Estimated by a model fitted to DFT

When indium phosphide (110) with a Pd3S(001) overlayer is calculated with ML-predicted r2SCAN+rVV10 (remark: this method failed a lab check: work of separation), the work of separation is 1.59 J/m².